Surrogate-model predictions

{"compound": "BN", "space_group": "F-43m", "system": "interstitial Fe next to interstitial Mn", "method": "surrogate HSE06", "remark": "shallow levels aren't counted", "(+3/+4) charge transition level above the VBM [eV]": 0.4}
{"compound": "monoclinic hafnium(IV) oxide", "system": "Sc–As complex (Sc_Hf–As_Hf)", "method": "ML-HSE06", "remark": "shallow levels aren't counted", "(-4/-2) charge transition level above the VBM [eV]": 5.06}
{"compound": "alpha-aluminum(III) oxide", "system": "vacancy–Na complex (Va_Al–Na_Al)", "method": "ML-predicted HSE06", "binding energy Eb ((Na_Al–Va_Al)⁻¹ formed from Na_Al⁻¹ + Va_Al⁰, positive if bound) [eV]": 1.62}
{"compound": "zircon-type hafnium(IV) silicate", "system": "migration of the Bi interstitial, -1 charge state", "method": "surrogate r²SCAN", "migration barrier [eV]": 0.53}
{"compound": "indium monophosphide", "system": "vacancy–Y complex (Va_In–Y_In)", "method": "ML-predicted HSE06", "binding energy Eb (neutral pair from neutral constituents, positive if bound) [eV]": 0.24}
{"compound": "bulk 2H-tungsten(IV) sulfide", "system": "migration of the Mo interstitial, +3 charge state", "method": "ML-predicted HSE06", "migration barrier [eV]": 1.6}
{"compound": "gallium monoarsenide", "system": "Y–O complex (Y_Ga–O_As)", "method": "surrogate HSE06", "binding energy Eb (neutral pair from neutral constituents, positive if bound) [eV]": 1.06}
{"compound": "zircon-type ZrSiO₄", "system": "migration of the Fe interstitial, +1 charge state", "method": "ML-predicted r²SCAN", "migration barrier [eV]": 0.39}
{"compound": "α-quartz SiO2", "space_group": "P3221", "system": "Li on Si's site next to S on O's site", "method": "surrogate HSE06", "binding energy Eb ((Li_Si–S_O)⁺² formed from Li_Si⁺¹ + S_O⁺¹, positive if bound) [eV]": 7.17}
{"compound": "cadmium(II) telluride", "system": "Cl–Sr complex (Clᵢ–Sr_Cd)", "method": "surrogate HSE06", "binding energy Eb (Fermi energy at mid-gap, positive if bound) [eV]": 0.26}
{"compound": "CaF2", "space_group": "Fm-3m", "system": "Li on Ca's site next to Sn on Ca's site", "method": "ML-HSE06", "remark": "shallow levels aren't counted", "(-1/+1) charge transition level above the VBM [eV]": 5.66}
{"compound": "A-type lanthanum sesquioxide", "system": "N–C complex (Nᵢ–Cᵢ)", "method": "ML-HSE06", "binding energy Eb ((Cᵢ–Nᵢ)⁻¹ formed from Cᵢ⁰ + Nᵢ⁻¹, positive if bound) [eV]": 1.19}
{"compound": "gallium monophosphide", "system": "C–N complex (Cᵢ–N_P)", "method": "ML-HSE06", "remark": "shallow levels aren't counted", "(-2/-1) charge transition level above the VBM [eV]": 1.77}
{"compound": "zinc-blende ZnS", "system": "Ti–Mg complex (Ti_Zn–Mg_Zn)", "method": "ML-HSE06", "remark": "shallow levels aren't counted", "(0/+1) charge transition level above the VBM [eV]": 2.1}
{"compound": "3C-carborundum", "system": "Cu–Cl complex (Cuᵢ–Cl_C)", "method": "ML-HSE06", "remark": "shallow levels aren't counted", "(+2/+4) charge transition level above the VBM [eV]": 0.51}
{"compound": "cubic ceric oxide", "system": "Sn–Re complex (Sn_Ce–Re_Ce)", "method": "surrogate HSE06", "remark": "shallow levels aren't counted", "(+2/+3) charge transition level above the VBM [eV]": 2.52}